Surrogate-model predictions

With surrogate r²SCAN+rVV10, we obtain for Mo(110) (Im-3m) deposited on NdMg2(110) (Fd-3m) a work of separation W_sep of 2.9 J/m².
Calculations on Pm-3m SrTl(111) on I4/mcm TiSb2(110) with surrogate r²SCAN+rVV10 yield a work of separation W_sep of 1.7 J/m².
With surrogate r²SCAN+rVV10, we obtain for InPS4(100) (I-4) deposited on Ca3WO6(001) (P21/c) a work of separation W_sep of 0.4 J/m².
Calculations on Nb5N6(0001) (P63/mcm) deposited on LaCu2(10-10) (P6/mmm) with surrogate r²SCAN+rVV10 yield a work of separation W_sep of 2.6 J/m².
Calculations on PtGe(001) (Pnma) deposited on ZrIr3(100) (Pm-3m) with surrogate r²SCAN+rVV10 yield a work of separation W_sep of 3.9 J/m².
With surrogate r²SCAN+rVV10, we obtain for LaSe(100) (Fm-3m) deposited on PtIn2(110) (Fm-3m) a work of separation W_sep of 1.5 J/m².
With surrogate r²SCAN+rVV10, we obtain for LaRh(010) (Cmcm) deposited on SrMg2N2(10-11) (P-3m1) (remark: this method failed a lab check: work of separation) a work of separation W_sep of 0.8 J/m².
Calculations on TiRu(100) (Pm-3m) deposited on Ir3Si4(100) (Pnma) with surrogate r²SCAN+rVV10 yield a work of separation W_sep of 5.2 J/m².
Calculations on I4/mmm TiGa3(112) on P-3m1 Sb2Te(0001) with surrogate r²SCAN+rVV10 yield a work of separation W_sep of 0.9 J/m².
With surrogate r²SCAN+rVV10, we obtain for Cu(100) (Fm-3m) deposited on Sr4As2O(001) (I4/mmm) (remark: this method failed a lab check: work of separation) a work of separation W_sep of 1.2 J/m².
With surrogate r²SCAN+rVV10, we obtain for Pd(111) on a Ta-ended tungsten carbide-type TaN(10−12) substrate (remark: this method has passed no lab check, and failed one on pairs that react) a work of separation W_sep of 4.9 J/m².
With surrogate r²SCAN+rVV10, we obtain for Ir2P(100) (Fm-3m) deposited on NbIr(110) (P4/mmm) a work of separation W_sep of 7.6 J/m².
With surrogate r²SCAN+rVV10, we obtain for YCu5(11-21) (P6/mmm) deposited on Pd(111) (Fm-3m) a work of separation W_sep of 4.1 J/m².
Calculations on Ir2P(111) (Fm-3m) deposited on Ba2ZnBi2(110) (Ibam) with surrogate r²SCAN+rVV10 (remark: this method failed a lab check: work of separation) yield a work of separation W_sep of 1.6 J/m².
Calculations on P63/mmc InGaO3(10-12) on P4/nmm BaHI(001) with surrogate r²SCAN+rVV10 yield a work of separation W_sep of 0.5 J/m².
With surrogate r²SCAN+rVV10, we obtain for SnO2(101) (P42/mnm) deposited on LuTaO4(11-1) (P2/c) a work of separation W_sep of 1.5 J/m².
Calculations on MnSb(10-11) (P63/mmc) deposited on Na2S(111) (Fm-3m) with surrogate r²SCAN+rVV10 (remark: this method failed a lab check: work of separation) yield a work of separation W_sep of 0.6 J/m².
With surrogate r²SCAN+rVV10, we obtain for P-6m2 MoC(10-11) on P42/mnm TiO2(100) (remark: this method failed a lab check: work of separation) a work of separation W_sep of 1.7 J/m².
With surrogate r²SCAN+rVV10, we obtain for Gd2BiO2(001) (I4/mmm) deposited on RbTmS2(10-11) (R-3m) (remark: this method failed a lab check: work of separation) a work of separation W_sep of 1.4 J/m².
Calculations on C2/m NbAs2(001) on R-3c Ga2O3(01-12) with surrogate r²SCAN+rVV10 (remark: this method failed a lab check: work of separation) yield a work of separation W_sep of 2.1 J/m².
Calculations on SrPd5(0001) (P6/mmm) deposited on Li(110) (Im-3m) with surrogate r²SCAN+rVV10 yield a work of separation W_sep of 3 J/m².
Calculations on MoO2(10-1) (P21/c) deposited on Co3O4(111) (Fd-3m) with surrogate r²SCAN+rVV10 (remark: this method failed a lab check: work of separation) yield a work of separation W_sep of 1.3 J/m².
With surrogate r²SCAN+rVV10, we obtain for I4/mmm Pt2Si(112) on Pnma SrSnO3(001) (remark: this method failed a lab check: work of separation) a work of separation W_sep of 1.8 J/m².
Calculations on BaWO4(001) (I41/a) deposited on ZnSnAs2(100) (I-42d) with surrogate r²SCAN+rVV10 yield a work of separation W_sep of 0.7 J/m².